monoclinic ordered Mg₀.₅Hg₀.₅Sb₂ (P2₁, monoclinic)
functional: ML-DFT-HSE06
estimated smallest valence-to-conduction band separation at the same k-point: 1.06 eV

triclinic Ni₂Fe(PO₄)₂ (P1̄, triclinic)
functional: ML-r2SCAN+U
elastic stiffness constant C11: 207 GPa

monoclinic ScAcMoN₄ (P2₁/m, monoclinic)
functional: ML-r2SCAN shifted to the HSE06 gap
Abbe number: 12.1

tetragonal Hf₄V₄N₂O₁₅ (I4cm, tetragonal)
functional: ML-DFT-r2SCAN
elastic stiffness constant C11: 329 GPa

tetragonal MgPd₇Si₂ (I4/mmm, tetragonal)
functional: ML-DFT-r2SCAN
elastic stiffness constant C66: 83.9 GPa

trigonal Zr₂Ni₃AgIn₂ (P3m1, trigonal)
functional: ML-DFT-r2SCAN
Debye sound velocity v_D: 2.86 km/s

Pnna GeAsSe(001) on Pnma Ca2Si(001), fit 2
functional: ML-r2SCAN+rVV10 with HSE06 band edges
conduction band discontinuity ΔE_c (positive if higher in GeAsSe): 0.30 eV

Nd2O2Te (P-3m1)
functional: ML-r2SCAN+rVV10
density ρ: 7.08 g cm⁻³